# Machine-learning estimates for materials that may not exist

| Formula | Method | Remark | Estimated Tauc-plot optical bandgap [eV] |
|---|---|---|---|
| amorphous (HfO₂)₀.₆(Lu₂O₃)₀.₁₇₆(SiO₂)₀.₂₂₄ | ML-r²SCAN with HSE06's shift | a learned potential made the glass; this method failed a lab check | 5.7 |
| amorphous B91Y9 oxide | ML-r²SCAN with HSE06's shift | a learned potential made the glass; this method failed a lab check | 7.2 |